Calculated results with some random noise added

* monoclinic HfO2 (space group P21/c), complex of N at a site normally held by O and Sr on the Hf sublattice at nearest-neighbour separation: approximate HSE06 -1/-3 charge-state transition energy above the VBM 2.66 eV
* wurtzite GaN, Li on Ga's site next to Zn on Ga's site: approximate HSE06 (remark: the host may rearrange around Li_Ga–Zn_Ga(0)) charge-conserving binding energy for Li_Ga(0) + Zn_Ga(0) → Li_Ga–Zn_Ga(0) 0.98 eV
* 4H-SiC (space group P63mc), H atom at an interstitial site beside an extra, interstitial C atom: approximate HSE06 +1/0 level, VBM-referenced 1.67 eV
* monoclinic ZrO2 (space group P21/c), Al_Zr-Si_Zr complex: approximate HSE06 (remark: the host may rearrange around Al_Zr–Si_Zr(+1)) binding energy (attraction positive) for Al_Zr(0) + Si_Zr(+1) → Al_Zr–Si_Zr(+1) 1.1 eV
* β-Ga2O3, N on O's site next to Zn on Ga's site: approximate HSE06 (remark: N_O–Zn_Ga(+1) is lower with its parts further apart; N_O–Zn_Ga(+1) has rearranged away from the named sites; the host may rearrange around N_O–Zn_Ga(+1)) +2/+1 level relative to the VBM 1.73 eV